The numbers that follow are not calculations or measurements: all are machine-learned estimates of what the specified method would give. Some random noise has been added.

With surrogate r2SCAN, the separation energy per unit area (after relaxation, impurity kept on the side that minimizes the energy) for ReB2(11-20) (rhenium diboride structure) covered first with 6.2 atoms/nm² of F and then with Sn(100) (remark: not checked against measurements) is 0.9 J/m².
Estimated pair binding energy (neutral charge states, negative if unbound) for a single O interstitial directly beside a single Ta interstitial in silicon (surrogate HSE06): 0.59 eV.
The surrogate HSE06 value of the defect-defect binding energy for the Zn-on-Ge substitution with one Mg atom in place of a host Ge atom as its nearest neighbour in SiGe, ordered as zinc blende (the real alloy is random) (remark: all defects neutral) is about 0.7 eV.
When Al(111) on MgB-ended MgB2(10-14) (aluminium diboride structure) with 5.8e14 atoms/cm² of O between them (remark: not checked against measurements) is treated with surrogate r2SCAN, the work of separation (relaxed, with the impurity staying on whichever surface gives the lower energy) is 1.72 J/m².
Within surrogate r2SCAN, the interfacial dopant segregation energy for Se occupying one Ge site at the interface that Ge(001) forms with LaGe (remark: an idealized interface) comes to -3.1 eV.
